# Output of a DFT surrogate for real and hypothetical materials

## Cr2AlC(0001) (P63/mmc) on top of TeO2(101) (P41212)
ML-r2SCAN+rVV10 results
remark: this method failed a lab check
work of separation W_sep: 3.21 J/m^2

## Y2Se3 (Ia-3, #206), (211) surface, from the bulk band edges
ML-HSE06 results
VBM depth below vacuum: 6.13 eV

## Sn3Cu8Cd3ZnGeSe16 (I-42m, #121), (001) surface, from the bulk band edges
ML-HSE06 results
VBM depth below vacuum: 5.32 eV

## MgSiP2 (I-42d, #122), point defect Ni_Mg
ML-DD-RSH-CAM results
remark: further charges may be stable
(0/-) charge transition level above the VBM: 1.71 eV

## MgCN2 (R-3m, #166), point defect Sc_Mg
ML-r2SCAN with HSE06 band edges results
remark: further charges may be stable
(+/0) charge transition level above the VBM: 3.79 eV

## amorphous Al0.8Ge0.2O1.6 on monolayer WS2
ML-r2SCAN with hybrid band edges results
remark: a learned potential made the glass; this method failed a lab check
electron tunneling barrier: 1.24 eV

## bilayer Ta3RhSe8
ML-r2SCAN+rVV10 results
remark: this method failed a lab check
ideal work of separation: 0.342 J/m^2

## amorphous Hf0.89Si0.11O1.36N0.43
ML-r2SCAN with HSE06's shift results
remark: a learned potential made the glass; this method failed a lab check
predicted Tauc-plot optical bandgap: 3.95 eV